- NbV2Sn(010) surface (#71): ML-r²SCAN E_surf 1.8 J/m²
- TaMo2Re2C4(10-12) surface (#186): ML-r²SCAN E_surf 3.2 J/m²